Machine-learning estimates, not calculations

ML-HSE06 run on CuAu-I ordered InGaAs2, copper-aluminum pair (Cu_i–Al_Ga), modeled as an ordered alloy finished: binding energy Eb (Al_Ga^{0} + Cu_i^{+1} -> (Al_Ga-Cu_i)^{+1}, energy cost of separating the pair) = 0.02 eV
ML-predicted HSE06 run on 3C-carborundum, indium-carbon pair (In_Si–C_Si) finished: binding energy Eb (neutral defects, energy cost of separating the pair) = 0.51 eV
estimated HSE06 run on alpha-aluminum(III) oxide [#167], germanium-barium pair (Ge_Al–Ba_Al) finished: binding energy Eb (Ba_Al^{-1} + Ge_Al^{-1} -> (Ba_Al-Ge_Al)^{-2}, energy cost of separating the pair) = -0.06 eV
surrogate HSE06 run on wurtzite aluminium nitride [#186], tantalum-oxygen pair (Ta_Al–O_N) finished: binding energy Eb (O_N^{-1} + Ta_Al^{0} -> (O_N-Ta_Al)^{-1}, energy cost of separating the pair) = 1.78 eV
estimated HSE06 run on monoclinic hafnium zirconate [#7], oxygen-silicon pair (O_i–Si_Hf), modeled as an ordered alloy finished: binding energy Eb (Fermi level at the host's own trapped hole's level, energy cost of separating the pair) = 0.57 eV
ML-estimated HSE06 run on beta-trisilicon tetranitride [#176], lithium-calcium pair (Li_i–Ca_Si) finished: binding energy Eb (neutral defects, energy cost of separating the pair) = 5.24 eV
ML-estimated HSE06 run on low quartz (silicon(IV) oxide), vanadium interstitial defect paired with a chromium interstitial defect finished: binding energy Eb (Cr_i^{0} + vanadium_i^{-1} -> (Cr_i-vanadium_i)^{-1}, energy cost of separating the pair) = 1.36 eV
ML-predicted HSE06 run on monoclinic gallium sesquioxide, silicon-copper pair (Si_O–Cu_Ga) finished: binding energy Eb (Cu_Ga^{-1} + Si_O^{0} -> (Cu_Ga-Si_O)^{-1}, energy cost of separating the pair) = 1.58 eV